amorphous K74Hf26 oxynitride with 20% N by ML-DFT (r2SCAN) (remark: a learned potential made the glass) => DC dielectric constant 11.3